These calculated values have been blurred a little, so none is exact

At the approximate DFT-HSE06 level, Sn on Hf's site next to Sr on Hf's site in monoclinic HfO2 [P21/c] shows a binding energy for (Sn_Hf-Sr_Hf)′′ formed from Sn_Hf× + Sr_Hf′′ (energy released on pairing) of 0.46 eV.